Neural-network predictions:

ML-r2SCAN run on a-HfSiO₄ with a crystalline ZnNi overlayer (remark: a learned potential made the glass) finished: unrelaxed W_sep = 0.60 J/m2
ML-HSE06 + spin-orbit coupling run on In0.1875Ga0.8125P/AlP on In0.8125Ga0.1875P(001) (remark: this method failed a lab check) finished: CBO (AlP relative to In₀.₁₈₇₅Ga₀.₈₁₂₅P) = -0.33 eV